ML estimates for known or invented materials (not calculations).

compound  space group  functional  ρλ figure of merit along the worst transport axis [×10⁻¹⁶ Ω m²]
Au9Zn4  I4/m  ML-r2SCAN  12
Cu3Ag  P21/m  ML-r2SCAN  9
La2SnGe  P21/m  ML-r2SCAN  65
Sm2Fe3Hg2C4  Fmmm  ML-r2SCAN  71
Ga₂ZnNiSm  Imm2, #44  ML-r2SCAN  13
Ca4Rh2Zn5  P2/m  ML-r2SCAN  23
Ir₃Zn₂Al₄Hf₆  C2/m, #12  ML-r2SCAN  37
CuTiSiAs  P4/nmm, #129  ML-r2SCAN  50